Neither calculated nor measured, every value below is a machine-learned model's estimate of what the named method would find. Some random noise has been added.

For interstitial Nb next to interstitial Pt in wurtzite GaN (P63mc), we find the ML-HSE06 E$_b$ (neutral defects, positive = bound) to be 2.4 eV.
Within the ML-HSE06 approximation, the binding energy E$_{b}$ for neutral pair from neutral constituents (isolated defects minus complex) for a nickel substitutional complexed with an antimony substitutional in diamond cubic Si takes the value 1.3 eV.
For an interstitial manganese atom complexed with a substitutional gallium impurity (Mn_i–Ga_Ge) in diamond-cubic Ge, the Eb (neutral defects, energy released on pairing) expected from ML-HSE06 is 1.10 eV.
The ML-r²SCAN relaxed separation work (lower of the values for leaving the impurity on the film or on the substrate) for the Hf(0001)/baddeleyite-type HfO2(111) junction incorporating C at 1 monolayer coverage (remark: not checked against measurements) is about 0.21 J m⁻².
